| compound | symmetry | case | method | remark | result |
|---|---|---|---|---|---|
| amorphous Ce68As25Y7 oxynitride with 20% N | - | - | ML-HSE06 | a learned potential made the glass | estimated bandgap with tail states 3.32 eV |
| ZnO(10-10) with a NbCrN overlayer | - | - | ML-r2SCAN with HSE06 band edges | this method failed a lab check | Schottky barrier to the conduction band -0.11 eV |
| ReAu/a-HfO2 | - | - | ML-r²SCAN | a learned potential made the glass; this method failed a lab check | effective work function (EWF) 4.57 eV |
| amorphous Sb13Te81S6 | - | - | ML-r2SCAN+rVV10 | a learned potential made the glass | Young's modulus of elasticity 19.8 GPa |
| MoSi2(110) contact to α-In2Se3 monolayer (tetrahedral In down) | - | - | ML-r2SCAN+rVV10 with HSE06 band edges | this method failed a lab check | Schottky barrier to the conduction band 0.15 eV |
| Ti-Pt compound TiPt3 | Pmmn, No. 59 | - | ML-r²SCAN | - | intrinsic resistivity at 300 K 34.0 uOhm cm |
| FAl3Si2 | Pbcn | Al and Si on each other's sites, charge: 0 | ML-r²SCAN | - | formation energy of a pair of neighbouring anti-site defects 1.09 eV |
| C12H34Cl6O14Tb2 | P-1, No. 2 | - | ML-r²SCAN | - | ε∞ (r2SCAN) 2.46 |
| manganese hafnium selenide Mn2HfSe4 | Pbam, No. 55 | - | ML-r2SCAN+rVV10 | - | ΔHf -1.14 eV per atom |
| GaAsSb (Sb content 18.75%)/InAlAs (In content 6.25%), strained to In0.25Ga0.75As (001) | - | - | ML-HSE06 with spin–orbit coupling | this method failed a lab check | Ec(second layer) - Ec(first layer) 0.27 eV |
| Ni with Au in solid solution (450 K) | - | - | ML-r²SCAN | - | GB segregation free energy -0.62 eV |
| Y8SiP3Se4 | R-3m, No. 166 | - | ML-GW (G0W0@HSE06) | - | estimated energy gap 0.15 eV |
| NaBaMnSbO6 | F-43m, No. 216 | - | ML-HSE06 | - | estimated energy gap 1.70 eV |
| potassium terbium molybdenum oxide KTbMo2O8 | P-1, No. 2 | - | ML-r²SCAN | - | optical permittivity ε_opt 3.54 |
| P3Rh2PdZn2Al | Amm2, No. 38 | - | ML-r²SCAN | - | Drude plasma energy ħΩ_p 3.42 eV |
| rubidium lutetium zinc selenide RbLuZnSe3 | Cmcm, No. 63 | (041) surface | ML-r²SCAN | - | surface formation energy 0.39 J m-2 |
| Zn12Ni5Ti2O21 | C2 | - | ML-r²SCAN | - | ΔHf -1.74 eV per atom |
| manganese chloride MnCl2 | I4/mmm, No. 139 | - | ML-r2SCAN+U+rVV10 | - | hole effective mass 2.46 m_0 |
| SrBe2Co2NiPd4 | R3m, No. 160 | - | ML-r²SCAN | - | estimated energy gap 0.00 eV |
| Mg14ZnNiO16 | Pmmm | - | ML-r2SCAN+U | - | electron effective mass m* 11.2 m_0 |
| amorphous Zn54Ca29B12Sc5 oxide | - | - | ML-r2SCAN+rVV10 | a learned potential made the glass | Young's modulus of elasticity 78 GPa |
| calcium cobalt fluoride CaCoF5 | C2/c, No. 15 | - | ML-r2SCAN+U | - | ΔHf -3.08 eV per atom |
| cubic Fe3Si(110) covered by cubic Al(100), lattice match 3 | - | - | ML-r2SCAN+rVV10 | this method failed a lab check | work of separation (WoS) 3.39 J m-2 |
| rubidium aluminum antimonide Rb3AlSb2 | Ibam, No. 72 | - | ML-r2SCAN+rVV10 | - | K0 16.3 GPa |
| a-Si0.91Y0.09O1.521N0.29 | - | - | an ML model of a learned potential | - | specific mass 2.62 g cm⁻³ |
| tin copper oxide Sn3Cu3O | Fd-3m, No. 227 | copper vacancy hopping, path: the easiest | ML-r2SCAN on a learned potential's paths | - | diffusion barrier 0.54 eV |
| Co73Ti12Al8Zr7 metallic glass | - | - | ML-r²SCAN | a learned potential made the glass; the modulus is about 15% above a fully relaxed glass's | Young's modulus of elasticity 142 GPa |
| YZnAlGeO6 (0001) | R3m, No. 160 | - | ML-r²SCAN | - | VBM depth below vacuum 6.08 eV |
| mercury scandium oxide HgSc2O4 | Cmcm, No. 63 | - | ML-r²SCAN | - | average LTC at 300 K excluding isotope scattering, from r2SCAN Boltzmann transport calculations 5.9 W/mK |
| MnP-type PdSi(111) with an In(101) overlayer | - | - | ML-r2SCAN+rVV10 | this method failed a lab check | interfacial cleavage energy 1.71 J m-2 |
| Sc-Pt-Ga compound Sc2Pt3Ga | P-3m1, No. 164 | - | ML-r²SCAN | - | Drude plasma energy ħΩ_p 4.91 eV |
| iridium zinc germanide IrZnGe2 | I4/m, No. 87 | - | ML-r²SCAN | - | ΔHf -0.13 eV per atom |